Fe₂HfAl (Fm-3m) / ML-r2SCAN+rVV10 / estimated band gap: 0.0 eV
SrMg₄TiO(PO₄)₄ (P42₁2) / ML-hybrid DFT (HSE06) / optical permittivity ε_opt: 2.7
CoGe₃(112) surface (I4₁/acd) / ML-DFT (r2SCAN) / E_vac − E_F: 4.5 eV
GaN/amorphous Ta₀.₆Ga₀.₄O₂.₁ interface / ML-r2SCAN with hybrid band edges (remark: a learned potential made the glass; this method failed a lab check) / electron injection barrier: 1.6 eV